Within ML-r²SCAN, CdBeSe2 [Pna21, No. 33] is found to have a transverse contraction ratio of 0.303.

Within ML-r2SCAN+rVV10, Ge10H6CuN6O8 [P-1, No. 2] is found to have a band gap pressure coefficient of 0 meV/GPa.

Ta2NbSi3Mo6 [Immm] was studied in ML-r²SCAN, where its imaginary part of the dielectric constant at a wavelength of 633 nm equals 28.3.

Ba5Er4Be3S14 [P1, No. 1] was studied in ML-r²SCAN (remark: 4f moments left out), where its net magnetic moment μ equals 0.000 μB/atom.